| Formula | Symmetry | System | Theory | Remark | Result |
|---|---|---|---|---|---|
| Sn3AsS2 | I4/mmm | - | ML-r2SCAN | - | resistivity ρ at 300 K 38 μΩ·cm |
| Ge3Rh2In3 | P-62m | - | ML-r2SCAN | - | resistivity ρ at 300 K 35 μΩ·cm |
| HgUO2(SiO3)2 | C2/m | - | ML-r²SCAN+rVV10 | - | formation energy from the elements -2.6 eV per atom |
| a-Al-Zr-O-N (cation ratio Al:Zr = 66:34, N/(N+O) = 0.24) | - | - | ML-r²SCAN+rVV10 | a learned potential made the glass | formation energy E_f -2.9 eV per atom |
| IrPd3 | Pm-3m | - | ML-r2SCAN | - | direction-averaged coefficient of linear thermal expansion (CLTE) at 300 K 11 ppm/°C |
| a-Ta-Mg-O-N (cation ratio Ta:Mg = 55:45, N/(N+O) = 0.51) | - | - | ML-r²SCAN+rVV10 | a learned potential made the glass | formation energy E_f -2.1 eV per atom |
| amorphous Ge41S43Se16 | - | - | ML-r²SCAN+rVV10 | a learned potential made the glass | E 25 GPa |
| MoSn15Ge31Si16N | P1 | - | ML-HSE06 | - | predicted band gap E_g 0.4 eV |
| barium tin fluoride BaSnF6 | R-3 | Fe dopant on a Sn site (FeSn), under the most favorable growth conditions for the defect | ML-r²SCAN with HSE06 band edges | further charges may be stable | defect formation energy with E_F halfway between the VBM and CBM 0.0 eV |
| strontium calcium molybdenum nitride Sr3Ca3Mo2N8 | P212121 | - | ML-r2SCAN | - | formation energy from the elements -1.2 eV per atom |
| MgCN2 | Pnma | (1 0 1) face | ML-r2SCAN | - | ionization potential (IP) 5.5 eV |
| intermetallic Sc36Co5Ni10Bi3 | P63mc | - | ML-r²SCAN+rVV10 | - | formation energy from the elements -0.3 eV per atom |